* AuCu/Si (110) interface: ML-r²SCAN with HSE06 band edges (remark: this method failed a lab check) electron Schottky barrier 0.66 eV
* LaS/SiGe (110) interface: ML-r²SCAN with HSE06 band edges (remark: this method failed a lab check) electron Schottky barrier 0.90 eV
* Nb3Pt/GaN (0001) interface: ML-r²SCAN with HSE06 band edges (remark: this method failed a lab check) electron Schottky barrier 0.62 eV
* NbB/CdTe (110) interface: ML-r²SCAN with HSE06 band edges (remark: this method failed a lab check) electron Schottky barrier 0.02 eV